{"formula": "(010) SrNbF7 surface", "sg": "P21/m", "xc": "ML-DFT-r2SCAN", "ionization energy [eV]": 9.72}